Machine-learning estimates, not calculations

Crystal  Symmetry  Case  Functional  Remark  Result
4H-SiC  -  boron-nitrogen pair (B_Si–N_i)  ML-predicted DFT-HSE06  shallow levels aren't counted  (0/−) CTL above the VBM 2.06 eV
AlN  -  silver-zinc pair (Ag_Al–Zn_Al)  ML-predicted DFT-HSE06  -  association energy ((Ag_Al-Zn_Al)[3−] formed from Ag_Al[2−] + Zn_Al[−], energy released on pairing) -1.01 eV
hafnon (HfSiO4)  -  phosphorus-chlorine pair (P_Hf–Cl_i)  ML-DFT-HSE06  shallow levels aren't counted  (2+/+) CTL below the CBM 4.39 eV
diamond-cubic Ge  Fd-3m  As on Ge's site next to interstitial Na  surrogate DFT-HSE06  -  association energy ((As_Ge-Na_i)[2+] formed from As_Ge[+] + Na_i[+], energy released on pairing) -0.32 eV
ZnO  -  lanthanum-chromium pair (La_Zn–Cr_i)  ML-estimated DFT-HSE06  -  association energy (Fermi level in the middle of the gap, energy released on pairing) -0.62 eV
beta-Ga2O3  C2/m, #12  silicon-hydrogen pair (Si_O–H_i)  ML-predicted DFT-HSE06  -  association energy ((Si_O-H_i)[−] formed from Si_O[2−] + H_i[+], energy released on pairing) 1.83 eV
Al2O3  C2/m  W migration by the interstitial mechanism, θ-phase, charge 0  ML-DFT-r2SCAN  -  migration barrier 0.91 eV
InP  -  lanthanum-sulfur pair (La_In–S_P)  surrogate DFT-HSE06  -  association energy (Fermi level at the valence band maximum, energy released on pairing) 0.15 eV
monoclinic HfO2  P21/c, #14  fluorine-sodium pair (F_i–Na_i)  estimated DFT-HSE06  -  association energy ((F_i-Na_i)[+] formed from F_i[0] + Na_i[+], energy released on pairing) 0.45 eV
GaN  -  gallium-gallium pair (Ga_i–Ga_i)  surrogate DFT-HSE06  shallow levels aren't counted  (4+/2+) CTL above the VBM 1.23 eV
monoclinic ZrO2  P21/c, #14  indium-iron pair (In_Zr–Fe_i)  estimated DFT-HSE06  shallow levels aren't counted  (2−/3−) CTL above the VBM 5.16 eV
cubic BN  -  lutetium-vacancy pair (Lu_B–v_N)  ML-DFT-HSE06  -  association energy (Fermi level in the middle of the gap, energy released on pairing) 2.65 eV
cubic In2O3  -  hafnium-strontium pair (Hf_In–Sr_In)  surrogate DFT-HSE06  -  association energy (neutral pair from neutral constituents, energy released on pairing) 2.53 eV
2H-MoS2  -  carbon-calcium pair (C_S–Ca_Mo)  estimated DFT-HSE06  shallow levels aren't counted  (+/0) CTL below the CBM 1.29 eV
diamond cubic Si  Fd-3m  interstitial Fe next to interstitial N  estimated DFT-HSE06  shallow levels aren't counted  (+/0) CTL above the VBM 0.55 eV
ordered Hf0.5Zr0.5O2  Pc, #7  arsenic-strontium pair (As_Hf–Sr_Zr), atomically ordered alloy  ML-estimated DFT-HSE06  shallow levels aren't counted  (−/3−) CTL above the VBM 3.8 eV